At the ML-r2SCAN+rVV10 level, the tetragonal PbBrF(001)/tetragonal PdS(100) interface shows a shortest distance across of 2.6 Å.
At the ML-r2SCAN+rVV10 level, the tetragonal BaHCl(001)/cubic LiH(100) interface, coincidence cell 2 shows a shortest distance across of 2.6 Å.
At the ML-r2SCAN+rVV10 level, the cubic Rh(110)/rhombohedral RbLaO2(10-14) interface shows a shortest distance across of 2.1 Å.
At the ML-r2SCAN+rVV10 level, the cubic Cu(100)/orthorhombic PtGeSe(010) interface shows a shortest distance across of 2.4 Å.
According to ML-r2SCAN+rVV10, the cubic Rh2P(111)/orthorhombic RuSb2(101) interface, coincidence cell 3 has a shortest distance across of 2.5 Å.
According to ML-r2SCAN+rVV10, P21/m Zn3Mo2O9(10-2) on Fm-3m TaN(100) has a shortest distance across of 2.0 Å.
At the ML-r2SCAN+rVV10 level, the cubic PrMg(110)/tetragonal MoO2(001) interface shows a shortest distance across of 2.1 Å.
According to ML-r2SCAN+rVV10, the orthorhombic VB(010)/rhombohedral SbI3(0001) interface has a shortest distance across of 2.6 Å.
According to ML-r2SCAN+rVV10, the hexagonal PtSn(10-10)/orthorhombic Ag2BaSnSe4(010) interface has a shortest distance across of 2.6 Å.
At the ML-r2SCAN+rVV10 level, the orthorhombic Ta5B6(010)/tetragonal ZrO2(001) interface shows a shortest distance across of 1.9 Å.
According to ML-r2SCAN+rVV10, the orthorhombic BaZnF4(010)/rhombohedral Al2O3(0001) interface has a shortest distance across of 1.8 Å.
According to ML-r2SCAN+rVV10, P3121 BaZnO2(10-10) on P63/mmc MoS2(0001) has a shortest distance across of 2.5 Å.
At the ML-r2SCAN+rVV10 level, the cubic AlP(100)/rhombohedral SrUO4(11-20) interface shows a shortest distance across of 1.7 Å.
At the ML-r2SCAN+rVV10 level, the cubic SrPd2(111)/hexagonal Tb(0001) interface shows a shortest distance across of 2.7 Å.
At the ML-r2SCAN+rVV10 level, the trigonal CaI2(0001)/cubic SrTiO3(100) interface, coincidence cell 2 shows a shortest distance across of 3.3 Å.
At the ML-r2SCAN+rVV10 level, the orthorhombic PdSi(011)/tetragonal GeO2(110) interface shows a shortest distance across of 1.7 Å.
At the ML-r2SCAN+rVV10 level, the hexagonal Co(0001)/hexagonal V2GaC(0001) interface shows a shortest distance across of 2.4 Å.
At the ML-r2SCAN+rVV10 level, the cubic Mg2Ge(110)/cubic Pb(111) interface shows a shortest distance across of 2.9 Å.
At the ML-r2SCAN+rVV10 level, the hexagonal BaAgSb(10-12)/cubic SrTiO3(100) interface shows a shortest distance across of 2.5 Å.
At the ML-r2SCAN+rVV10 level, Fm-3m BaTe(100) on I-42d SiO2(110) shows a shortest distance across of 2.5 Å.
At the ML-r2SCAN+rVV10 level, the cubic YPt3(100)/cubic ScF3(110) interface shows a shortest distance across of 2.2 Å.
According to ML-r2SCAN+rVV10, the tetragonal TlInSe2(211)/tetragonal Ca4P2O(001) interface has a shortest distance across of 2.7 Å.
According to ML-r2SCAN+rVV10, the SiO2(100) [P41212]/orthorhombic Rh2S3(100) interface has a shortest distance across of 1.9 Å.
According to ML-r2SCAN+rVV10, P63/mmc Er(0001) on P-3m1 TiSe2(0001) has a shortest distance across of 2.8 Å.